Estimates for ideal, clean interfaces

YB4(100)/NbGa3(101) interface / ML-predicted r2SCAN+rVV10 / separation work: 2.41 J m-2
R-3m NaLuS2(10-14) on F-43m ZnS(110) / ML-predicted r2SCAN+rVV10 / separation work: 0.72 J m-2
Cmcm ScGe2(001) on Fm-3m Al(111) / ML-predicted r2SCAN+rVV10 / separation work: 1.89 J m-2
Li2Te(111)/RbAu(110) interface / ML-predicted r2SCAN+rVV10 / separation work: 0.44 J m-2
Ni2Si(100) (Co2Si structure) covered by W(110) / ML-predicted r2SCAN+rVV10 (remark: this method has passed no lab check, and failed one on pairs that react) / ideal work of separation (W_sep): 4.39 J m-2
Pm-3m TbMg(100) on R-3 Mo3Te4(11-20) / ML-predicted r2SCAN+rVV10 / separation work: 2.54 J m-2
Y3TaO7(110)/ThS2(001) interface / ML-predicted r2SCAN+rVV10 / separation work: 1.6 J m-2
Pd7Se2(001)/Zr3Te(110) interface / ML-predicted r2SCAN+rVV10 / separation work: 4.72 J m-2
FePt(100)/RbDyO2(10-11) interface / ML-predicted r2SCAN+rVV10 (remark: this method failed a lab check: work of separation) / separation work: 0.64 J m-2
Cs(100)/AuSn(10-11) interface / ML-predicted r2SCAN+rVV10 / separation work: 1.1 J m-2
Ti2N(110)/Zr(0001) interface / ML-predicted r2SCAN+rVV10 / separation work: 3.57 J m-2
ZnCr2O4(100)/CuCrO2(1-102) interface / ML-predicted r2SCAN+rVV10 / separation work: 1.47 J m-2
Ta4N5(001)/NbAs(001) interface / ML-predicted r2SCAN+rVV10 / separation work: 3.99 J m-2
Zr5Al3C(10-10)/CdSiAs2(110) interface / ML-predicted r2SCAN+rVV10 (remark: this method failed a lab check: work of separation) / separation work: 2.22 J m-2
cubic TaN(100)/cubic CdSe(100) interface / ML-predicted r2SCAN+rVV10 (remark: this method failed a lab check: work of separation) / separation work: 1.1 J m-2
V2C(110)/RbBr(100) interface / ML-predicted r2SCAN+rVV10 (remark: this method failed a lab check: work of separation) / separation work: 0.69 J m-2